A machine-learned model estimated all of the following values to approximate the stated functional; they are not calculations or measurements. Some random noise has been added.

With exchange and correlation described by ML-estimated r2SCAN, the segregation energy (best interface site versus semiconductor bulk, negative values favour pile-up) for chromium at an interstitial site at the Si(001) face beneath a layer of Ca (remark: an idealized interface) is -1.61 eV.
In this work, the impurity-modified work of separation for the Cu(111)/B-terminated CuAl2-type Mo<sub>2</sub>B(001) interface after the addition of 0.52 ML of hydrogen (remark: this method has passed no lab check, and failed one on pairs that react) at the ML-estimated r2SCAN+rVV10 level is 2.2 J m-2.
For reference, the ML-estimated HSE06 Eb (neutral pair from neutral constituents, energy released on pairing) for Hf on Ti's site next to interstitial Mn in tetragonal SrTiO3 (I4/mcm) is 1.06 eV.
Within the ML-estimated r2SCAN+rVV10 approximation, the relaxed work of separation for Rh(001) on HfO<sub>2</sub>(-111) (baddeleyite type) with oxygen impurities at 5.7e14 cm⁻² between them (remark: this method failed a lab check: a work of adhesion's change between two substrates) takes the value 1.69 J m-2.
For a system consisting of interstitial silver located at the Si(001)/amorphous SiN<sub>0.52</sub>O<sub>1.22</sub> boundary (remark: an idealized interface; a learned potential made the glass), the ML-estimated r2SCAN interfacial dopant segregation energy is -1.78 eV.
When sulfur occupying one Si site at the amorphous La<sub>2</sub>O<sub>3</sub>/Si(001) interface (remark: an idealized interface; a learned potential made the glass) is treated with ML-estimated r2SCAN, the best-site segregation energy is -0.8 eV.
The table lists the ML-estimated HSE06 binding energy of the complex (neutral defects, energy released on pairing) for Bi on Si's site next to Li on Si's site in zinc-blende SiGe (F-43m, an ordered alloy) as 1.41 eV.
Within the ML-estimated r2SCAN+rVV10 approximation, the film-substrate work of separation (including relaxation, with the impurity remaining on the surface where it is more stable) for La(111)/Ti-terminated aluminium diboride-type TiB<sub>2</sub>(0001) with sulfur at a dose of 4.2e14 cm^-2 between film and substrate (remark: this method has passed no lab check, and failed one on pairs that react) takes the value 2.3 J m-2.
Within ML-estimated r2SCAN, the interfacial segregation energy for an extra iron atom between lattice sites located at the Si(111)/ScIr boundary (remark: an idealized interface) comes to -2.56 eV.
In this work, the E_bind for neutral defects (positive means attraction) for Cr replacing Ge next to Br replacing O in tetragonal germanium oxide at the ML-estimated HSE06 level is about 3.19 eV.
Estimated work of adhesion (energy per area to part the interface into relaxed surfaces, leaving the impurity where the energy is lower) for Ca(111) on Al-terminated 211 MAX-type Ti<sub>2</sub>AlC(0001) with 1/4 ML of carbon where the two meet (remark: not checked against measurements) (ML-estimated r2SCAN): 1.7 J m-2.
According to ML-estimated r2SCAN, the relaxed separation work for Ni(111) in contact with Ga<sub>2</sub>O<sub>3</sub>(0001) (corundum type) across an interface containing 3.1 atoms/nm² of nitrogen (remark: not checked against measurements) equals 0.8 J m-2.
